Values estimated by a neural network for materials that may not exist (not calculations):

We ran ML-r²SCAN with HSE06 band edges on a Nb₃Pt contact to ZnO(0001) (remark: this method failed a lab check) and found that its Schottky barrier to the conduction band is -0.68 eV.
When a TiAl₂ contact to GaP(110) is calculated with ML-r²SCAN with HSE06 band edges (remark: this method failed a lab check), the Schottky barrier to the conduction band is 1.00 eV.
When ScPd2Ga on 3C-SiC(110) is calculated with ML-r²SCAN with HSE06 band edges (remark: this method failed a lab check), the Schottky barrier to the conduction band is 0.68 eV.
We ran ML-r²SCAN with HSE06 band edges on a Pd₂B contact to Ge(110) (remark: this method failed a lab check) and found that its Schottky barrier to the conduction band is 0.58 eV.